Surrogate-model predictions

Compound & Space group & System & Method & Result \\
\hline
La2O3 & P-3m1 & interstitial P with charge +3, hexagonal & ML-r2SCAN & migration barrier 1.88 eV \\
tetragonal SrTiO3 & - & Se_O-V_O pair carrying total charge +2 & estimated r2SCAN & kinetic barrier to long-range diffusion 1.19 eV \\
SiGe, ordered as zinc blende (the real alloy is random) & - & interstitial B in charge state 0 & surrogate r2SCAN & hopping barrier for long-range diffusion 0.73 eV \\
Al2O3 & - & Fe_i carrying total charge 0, θ-phase & estimated r2SCAN & migration enthalpy 0.14 eV \\